Approximate values: calculated results with some random noise added.

For a system consisting of B on C's site next to Cl on C's site in 4H-SiC (P63mc), the approximate r2SCAN meta-GGA binding energy of the complex (B_C[−1] + Cl_C[0] ⇌ (B_C-Cl_C)[−1], > 0 is attractive) is 0.65 eV.
For As on Te's site next to a vacancy of Te in zinc-blende CdTe (F-43m) (remark: the host may rearrange around As_Te(+1)), we find the approximate HSE06 hybrid DFT binding energy of the complex (p-type limit, EF = Ev, > 0 is attractive) to be 0.02 eV.
The short answer is that the approximate HSE06 hybrid DFT binding energy of the complex (Hf_Y[+1] + O_i[+1] ⇌ (Hf_Y-O_i)[+2], > 0 is attractive) for a hafnium–oxygen defect pair (Hf_Y–O_i) in cubic yttrium oxide is -0.27 eV.
Evaluating the binding energy of the complex (V_Al[0] + H_i[+1] ⇌ (V_Al-H_i)[+1], > 0 is attractive) for a vacancy–hydrogen defect pair (V_Al–H_i) in rhombohedral lanthanum aluminate (remark: the host may rearrange around v_Al–H_i(+1)) with approximate r2SCAN meta-GGA gives 1.8 eV.
For a system consisting of B on Ga's site next to interstitial N in wurtzite GaN (P63mc), the approximate r2SCAN meta-GGA binding energy of the complex (B_Ga[0] + N_i[0] ⇌ (B_Ga-N_i)[0], > 0 is attractive) is about 1.03 eV.
In the case of a carbon–fluorine defect pair (C_O–F_i) in monoclinic hafnium oxide (No. 14) (remark: the host may rearrange around C_O–F_i(-1); C_O–F_i can rearrange into a lower defect; F_i can rearrange into a lower defect), the binding energy of the complex (C_O[0] + F_i[−1] ⇌ (C_O-F_i)[−1], > 0 is attractive) from approximate HSE06 hybrid DFT is 1.55 eV.
Turning to a boron–indium defect pair (BGa–InGa) in gallium arsenide, the approximate HSE06 hybrid DFT binding energy of the complex (n-type limit, EF = Ec, > 0 is attractive) amounts to 0.04 eV.
